Properties predicted by machine learning for possibly hypothetical materials (not first-principles results).

## Sc3Si2 [P4/mbm]
ML-r2SCAN results
Drude plasma frequency: 2.72 eV

## Mo(110) contact to monolayer WSi₂N₄
ML-r2SCAN+rVV10 with HSE06 band edges results
remark: this method failed a lab check
electron injection barrier: 0.34 eV

## Ra₄ThHg₅ [#123]
ML-r2SCAN results
predicted Eg: 0.00 eV

## Hf₂Pb (202̄1) surface [#194]
ML-r2SCAN+rVV10 results
electron work function: 4.06 eV

## La₂Au₃Ga [#44]
ML-r2SCAN results
Drude plasma frequency: 3.64 eV

## BaAg2CrS4 [I222]
ML-r2SCAN+rVV10 results
Drude plasma frequency: 0.27 eV

## P6/mmm La10Si8O3(10-10) on P63/mmc WSe2(0001)
ML-r2SCAN+rVV10 results
remark: this method failed a lab check
separation work: 0.72 J m⁻²

## Li₂MgSiTe₃Se [#1], paired Te-on-Li and Li-on-Te antisites, charge: 0
ML-r2SCAN results
total energy change on exchanging the positions of two nearby atoms: 2.99 eV

## tetragonal WSi₂(001)/orthorhombic Si₂CN₄(100)
ML-r2SCAN+rVV10 with HSE06 band edges results
remark: this method failed a lab check
electron injection barrier: 2.95 eV

## CrFe₂Pt₉ [#123]
ML-r2SCAN results
Drude plasma frequency: 4.09 eV

## monolayer PtSe2 on In(001)
ML-r2SCAN+rVV10 results
unrelaxed work of adhesion: 0.51 J m⁻²

## NiTe₂ contact to monolayer SnS
ML-r2SCAN+rVV10 with HSE06 band edges results
remark: this method failed a lab check
electron injection barrier: 1.24 eV

## sodium selenide [#225], Pr substituting for Na (Pr_{Na}), in the growth regime where the defect forms most readily
ML-r2SCAN+rVV10 with HSE06 band edges results
remark: further charges may be stable
E_form (EF at midgap): -0.22 eV

## film of rhombohedral CuInO₂(112̄0) on orthorhombic Y₃GaO₆(110)
ML-r2SCAN+rVV10 results
remark: this method failed a lab check
separation work: 1.60 J m⁻²

## Ca₃Ce₂HfP₆ [#12], P monovacancy (V_{P})
ML-r2SCAN with HSE06 band edges results
remark: further charges may be stable
(+1/0) level relative to the valence band maximum: 0.75 eV

## Ba₂ScWO₆ [#166]
ML-GW (G₀W₀@HSE06) results
predicted Eg: 1.09 eV